Values estimated by a neural network for materials that may not exist (not calculations)

## a-GeAlHfO<sub>x</sub> (Ge:Al:Hf = 82:14:4)
ML-r2SCAN+rVV10 results
remark: a learned potential made the glass
density: 3.81 g/cm³

## amorphous Ti63Y22Mg15 oxide
ML-r2SCAN+rVV10 results
remark: a learned potential made the glass
density: 4.20 g/cm³

## amorphous Mg66Nb34 oxide
ML-r2SCAN+rVV10 results
remark: a learned potential made the glass
density: 4.04 g/cm³

## W–Hf–Ni–Si amorphous alloy (73 at.% W, 12 at.% Hf, 7 at.% Ni and 8 at.% Si)
ML-r²SCAN results
remark: a learned potential made the glass
density: 16.36 g/cm³

## amorphous Ge69Pb19La7Ti5 oxide
ML-r2SCAN+rVV10 results
remark: a learned potential made the glass
density: 5.10 g/cm³

## a-Zn<sub>0.47</sub>In<sub>0.33</sub>Ge<sub>0.2</sub>O<sub>x</sub>
ML-r2SCAN+rVV10 results
remark: a learned potential made the glass
density: 5.83 g/cm³

## amorphous Hf60Te20Bi15Ba5 oxide
ML-r2SCAN+rVV10 results
remark: a learned potential made the glass
density: 7.97 g/cm³

## amorphous Si57Ca43 oxynitride with 18% N
ML-r2SCAN+rVV10 results
remark: a learned potential made the glass
density: 2.83 g/cm³

## amorphous As15Si10Te75
ML-r2SCAN+rVV10 results
remark: a learned potential made the glass
density: 5.22 g/cm³

## Co–Zr–Ta–B amorphous alloy (43 at.% Co, 24 at.% Zr, 16 at.% Ta and 17 at.% B)
ML-r²SCAN results
remark: a learned potential made the glass
density: 9.49 g/cm³

## a-La<sub>0.41</sub>Al<sub>0.37</sub>Ti<sub>0.22</sub>O<sub>x</sub>
ML-r2SCAN+rVV10 results
remark: a learned potential made the glass
density: 4.81 g/cm³

## amorphous Te73W20Ni7 oxide
ML-r2SCAN+rVV10 results
remark: a learned potential made the glass
density: 5.85 g/cm³

## Fe–Zn–Hf amorphous alloy (60 at.% Fe, 36 at.% Zn and 4 at.% Hf)
ML-r²SCAN results
remark: a learned potential made the glass
density: 8.21 g/cm³

## a-Al-Sr-O-N (cation ratio Al:Sr = 58:42, N/(N+O) = 0.14)
ML-r2SCAN+rVV10 results
remark: a learned potential made the glass
density: 3.73 g/cm³

## amorphous Fe61B34Sn5
ML-r²SCAN results
remark: a learned potential made the glass
density: 7.14 g/cm³

## amorphous Zn46Si31W23 oxide
ML-r2SCAN+rVV10 results
remark: a learned potential made the glass
density: 4.74 g/cm³